Machine-learning estimates, not calculations

monoclinic HfO2 (P21/c), interstitial Cr next to interstitial F
functional: estimated HSE06 hybrid DFT
complex binding energy for Cr(i)³⁺ + F(i)⁰ ⇌ (Cr(i)–F(i))³⁺ (positive = bound): 0.98 eV